BaMg(O2)2 in C2/m
functional: ML-hybrid DFT (HSE06)
optical dielectric constant: 2.92

Cs3CdO2(NO3) in P-1
functional: ML-hybrid DFT (HSE06)
optical dielectric constant: 2.71

CaLa₈Mg₃Ge₄O₂₄ in P-1, #2
functional: ML-DFT (r2SCAN)
optical dielectric constant: 4.24

Cd₂ZnSe₃ in Imm2, #44
functional: ML-r2SCAN and r2SCAN+rVV10
optical dielectric constant: 6.53